Ca$_6$PtZn in I4/mmm by ML-DFT-r2SCAN => rms Fermi velocity 4.70 ×10⁵ m/s
AgNi$_6$Ta in P4/mmm by ML-DFT-r2SCAN => magnetic moment 0.145 μB per atom
C26H18Br2N2Ni in P-1 by ML-r2SCAN+rVV10 => electron density of states mass 6.3 m_e
Ag$_3$Al$_{11}$Cu$_3$Zn in Cmc2$_1$ by ML-DFT-r2SCAN => resistivity times mean free path along worst axis 25.2 ×10⁻¹⁶ Ω m²
BaYCuSe3 in Pnma by ML-DFT-r2SCAN => volume 26.0 Å³ per atom
CuLi$_3$Lu$_3$O$_8$Sc in R$\bar{3}$m by ML-r2SCAN shifted to the HSE06 gap with spin–orbit coupling => refractive index at 589 nm 1.99
ordered W$_{0.5}$Mo$_{0.5}$SeS in P$\bar{6}$m2 by ML-r2SCAN+rVV10 => distance to the next valence band 0.093 eV
ordered Ba$_2$In$_{8.5}$Ga$_{1.5}$Ni in Pmmm by ML-DFT-r2SCAN => absorption of a small sphere in water (700 to 1350 nm) 3.35 μm²/μm³
MoNPtTi$_2$ in P4/mmm by ML-DFT-r2SCAN => lowest plasmon 11.9 eV
La4OsSi in C2/c by ML-DFT-r2SCAN => rms Fermi velocity 2.45 ×10⁵ m/s
Ca$_6$Co$_2$Pd$_8$Si$_8$V in Immm by ML-DFT-r2SCAN => largest atomic moment 1.84 μB
As$_2$Mo$_2$Ni$_6$O$_{17}$ in R32 by ML-r2SCAN+U shifted to the HSE06 gap => direct absorption at 589 nm 0.0 per μm
Rh(111) on ScN(001) (rock salt structure) by ML-r2SCAN+rVV10 => spacing 2.25 Å
Al$_3$AsIn$_3$Nd$_3$Se$_{11}$Zr in P$\bar{1}$ by ML-r2SCAN+rVV10 => transverse sound speed 2.03 km/s
AsPSeSn in R3m by ML-r2SCAN+rVV10 shifted to the HSE06 gap => refractive index at 589 nm (across c) 4.29
Y3Ru2Ga in P4/mmm by ML-DFT-r2SCAN => states at Fermi level 0.520 per eV per atom